Estimates, from a fitted model

# ML-estimated stiffness coefficient C44 [GPa]; ML-estimated total thermal conductivity [W/(m K)]
cerium boride CeB2 = 103, 31.8
NaY2 intermetallic = 15.9, 10.8
EuPb3S4 = 24.5, 1.02
lanthanum manganese tin oxide La1.7Mn0.3SnO4 = 37.8, 1.63
VNb3 intermetallic = 28.2, 25.1
potassium hexabromopalladate(IV) = 8.9, 0.78
Cs6PO5Br = 8.4, 0.55
MnAlAg2 intermetallic = 67, 44.9
Ca0.94Mg0.06O = 82, 13.1
silver germanide Ag3Ge = 27.7, 47.6
B1.97Ti0.99Zr0.01 = 264, 112
Fe0.42Ru0.58 intermetallic = 161, 39.9
ScAu3 intermetallic = 54, 52
magnesium tantalum lead oxide MgTa2Pb3O9 = 76, 1.46
F2 [P63/mmc] = 1.35, 2.47
cobalt germanide Co3Ge = 48.1, 25.4